Wherever a method is named below, the value is a machine-learned estimate of what it would give, not a calculation or measurement. Some random noise has been added.

ML-HSE06 total binding energy (energy released on assembling the neutral cluster from isolated neutral defects) for a complex of one vacancy and two Al and one C on adjoining lattice sites in germanium: 0.9 eV.
The ML-HSE06 data give the binding energy (positive if they attract) (between neutral defects) for Be on Ge's site next to Fe on Ge's site in zinc-blende SiGe (F-43m, an ordered alloy) as 0.2 eV.
With the ML-HSE06 functional, the complex binding energy (neutral defects, > 0 is attractive) for Ni_Si–Fᵢ in Si-I works out to 1.2 eV.
Within ML-HSE06, the binding energy (positive if they attract) (between neutral defects) for vanadium on Ge's site next to interstitial Ru in diamond-cubic Ge (Fd-3m) comes to 1.77 eV.
For the neutral-interstitial binding energy of the BiV complex in Si-I with a single zinc interstitial attached, ML-HSE06 yields about 4.4 eV.
